Values estimated by a neural network for materials that may not exist.

Ru(0001)/rock salt-structured HfN(001) / ML-r2SCAN+rVV10 (remark: this method failed a lab check) / work of separation: 3.9 J/m²
Mo(110) on ZrO2(101) (tetragonal zirconia structure) / ML-r2SCAN+rVV10 (remark: this method failed a lab check) / work of separation: 1.9 J/m²
Cu(001)/FeB-structured TiSi(110) / ML-r2SCAN+rVV10 (remark: this method failed a lab check) / work of separation: 2.9 J/m²
Cu(111) on TiSi2(001) (C54 structure) / ML-r2SCAN+rVV10 (remark: this method failed a lab check) / work of separation: 3.2 J/m²
Rh(111)/litharge-structured SnO(001) / ML-r2SCAN+rVV10 (remark: this method failed a lab check) / work of separation: 2.3 J/m²
Sb(0001) on NiSi(210) (MnP structure) / ML-r2SCAN+rVV10 (remark: this method failed a lab check) / work of separation: 1.1 J/m²
Tl(0001)/HfO2(001) (baddeleyite type) / ML-r2SCAN+rVV10 (remark: this method failed a lab check) / work of separation: 0.5 J/m²
Al3Sc(111)/Zr-terminated orthorhombic perovskite-structured SrZrO3(101) / ML-r2SCAN+rVV10 (remark: this method failed a lab check) / work of separation: 1.3 J/m²
Ca(111) on MgF2(110) (rutile structure) / ML-r2SCAN+rVV10 (remark: this method failed a lab check) / work of separation: 0.8 J/m²
Al(001)/B-type pentoxide-structured Nb2O5(111) / ML-r2SCAN+rVV10 (remark: this method failed a lab check) / work of separation: 1.1 J/m²
Ir(001)/rock salt-structured NbN(110) / ML-r2SCAN+rVV10 (remark: this method failed a lab check) / work of separation: 4.6 J/m²
Rh(001)/Mo-terminated CuAl2-structured Mo2B(001) / ML-r2SCAN+rVV10 (remark: this method failed a lab check) / work of separation: 6.1 J/m²